Machine-learning estimates, not calculations

formula  space group  case  method  remark  result
4H-SiC  P63mc  Te_Si substitutional defect as a nearest neighbour of B on the C sublattice  estimated HSE06  -  neutral binding energy 3.06 eV
monoclinic HfO2  -  fluorine in place of one oxygen atom beside substitutional arsenic on the oxygen sublattice  ML-HSE06  shallow levels aren't counted  transition level above valence band (+2/0) 2.2 eV
GaN  P63mc  Co migration by the interstitial mechanism, wurtzite, charge +3  surrogate r2SCAN  -  energy barrier for diffusion (excluding formation) 1.84 eV
rutile germanium(IV) oxide  P4_2/mnm  Ba substitutional on Ge paired with vanadium in an interstitial position  ML-HSE06  -  binding energy (positive if they attract) (between neutral defects) 5.54 eV
In0.5Ga0.5As, with In and Ga in alternate (001) planes (the real alloy is mostly random)  -  C_In-N_i pair  surrogate HSE06  shallow levels aren't counted  thermodynamic charge transition level (+1/0) from the valence band 0.09 eV
litharge-type SnO  -  W_Sn substitutional defect as a nearest neighbour of substitutional Zn on the Sn site  estimated HSE06  shallow levels aren't counted  energy of the +1/0 transition below the conduction band bottom 0.57 eV
orthorhombic Si2N2O  -  complex of N replacing an O atom and the N vacancy  estimated HSE06  -  binding energy (positive if they attract) (between neutral defects) 2.22 eV
InGaZnO4  P2/m  first-neighbour pair formed by Y at a site normally held by Zn and As occupying one Zn site, an ordered alloy  ML-estimated HSE06  -  binding energy (positive if they attract) (As_Zn(+1) + Y_Zn(+1) → As_Zn–Y_Zn(+2)) -0.12 eV
α-Al2O3  -  Hf_Al-Te_O pair  surrogate HSE06  -  energy gain upon Hf_Al(+1) + Te_O(+2) → Hf_Al–Te_O(+3) -0.25 eV
cuprite Cu2O  -  Ca on Cu's site next to Cl on O's site  ML-estimated HSE06  -  binding energy (positive if they attract) (Ca_Cu(+1) + Cl_O(-1) → Ca_Cu–Cl_O(0)) 0.8 eV
monoclinic ZrO2  P21/c  Cd_Zr-V_O pair  ML-predicted HSE06  -  binding energy of the neutral pair 7.04 eV
bixbyite In2O3  -  Ga on In's site next to interstitial Mn  estimated HSE06  -  binding energy (attraction positive) for Ga_In(0) + Mn_i(+3) → Ga_In–Mn_i(+3) 0.61 eV
C  Fd-3m  S on C moving with a neighbouring V_C in the +2 charge state, diamond-cubic  ML-r2SCAN  -  long-range migration barrier 7.81 eV
rhombohedral LaAlO3  -  C on O's site next to Si on Al's site  ML-estimated HSE06  shallow levels aren't counted  0/-1 thermodynamic level (from VBM) 3.26 eV
sphalerite-type CdTe  -  1NN complex of F occupying one Te site with Cu at an interstitial site  ML-HSE06  shallow levels aren't counted  +2/0 thermodynamic level below the CBM 0.5 eV
β-Si3N4  -  Na on Si's site next to Sn on Si's site  ML-HSE06  shallow levels aren't counted  transition level above valence band (+1/0) 0.45 eV
wurtzite AlN  P63mc  Ba on the Al site paired with Fe substituting for Al  surrogate HSE06  -  binding energy of the -1 complex 0.32 eV
α-quartz SiO2  -  K interstitial adjacent to the V_O defect  estimated HSE06  -  binding energy (positive if they attract) (v_O(0) + K_i(0) → v_O–K_i(0)) 1.57 eV
rutile TiO2  P42/mnm  complex of Cl on the O site and a Ga_Ti substitution  estimated HSE06  shallow levels aren't counted  (+2/0) level measured from the valence band maximum 0.51 eV
β-Ga2O3  C2/m  As on O's site next to Ge on Ga's site  ML-HSE06  -  binding energy (attraction positive) for As_O(0) + Ge_Ga(+1) → As_O–Ge_Ga(+1) 0.18 eV
hafnon, HfSiO4  -  W_Hf substitution beside Se at an O site  ML-HSE06  -  binding energy (positive if they attract) (Se_O(0) + W_Hf(+1) → Se_O–W_Hf(+1)) 0.79 eV
rutile SnO2  P42/mnm  one Si atom in place of a host Sn atom paired with substitutional Ga on the Sn site at nearest-neighbour distance  ML-estimated HSE06  -  binding energy (positive if they attract) (Ga_Sn(0) + Si_Sn(0) → Ga_Sn–Si_Sn(0)) 0.59 eV
Si  -  W substituting Si and migrating via a Si vacancy in charge state 0, diamond-cubic  ML-r2SCAN  -  migration enthalpy 2.32 eV
zinc-blende InP  -  complex of germanium replacing an indium atom and tin in place of one indium atom  surrogate HSE06  -  complex binding energy, Ge_In(+1) + Sn_In(+1) → Ge_In–Sn_In(+2) -0.3 eV
SiGe, ordered as zinc blende (the real alloy is random)  -  V_Si-Na_i complex  ML-HSE06  -  binding energy of the complex formed via v_Si(-1) + Na_i(+1) → v_Si–Na_i(0) 0.77 eV
cubic Sc2O3  -  extra Cr atom between lattice sites in the first coordination shell of an interstitial Cu atom  ML-predicted HSE06  -  binding energy (Fermi level at mid-gap) 0.04 eV
hexagonal La2O3  -  chlorine in place of one oxygen atom next to titanium replacing a lanthanum atom  surrogate HSE06  -  fixed-charge binding energy for Cl_O(+3) + Ti_La(+1) → Cl_O–Ti_La(+4) 0.6 eV
zinc-blende AlAs  -  I_As substitutional defect directly beside the As vacancy  ML-predicted HSE06  -  binding energy (positive if they attract) (I_As(+2) + v_As(-1) → I_As–v_As(+1)) 1.22 eV
zircon (ZrSiO4)  -  complex of C substituting for O and one Re atom in place of a host Zr atom at nearest-neighbour separation  surrogate HSE06  -  binding energy of the neutral pair 2.73 eV
HfZrO4  Pc  Ti_Hf substitutional defect as a nearest neighbour of Be at an interstitial site, an ordered alloy  ML-estimated HSE06  -  association energy for Ti_Hf(-1) + Be_i(+2) → Ti_Hf–Be_i(+1) 0.98 eV
h-BN  P63/mmc  substitutional Lu on the B sublattice beside F substituting for N  ML-estimated HSE06  -  energy released by the reaction F_N(+2) + Lu_B(0) → F_N–Lu_B(+2) 2.51 eV
zinc-blende GaP  -  complex of silicon on the gallium site and interstitial sodium  ML-estimated HSE06  -  binding energy with pair and constituents neutral -0.09 eV